tetragonal ZnSn2SiO5(111) surface in P-4m2, from the bulk band edges; ML-r2SCAN meta-GGA; E_vac − E_VBM 5.4 eV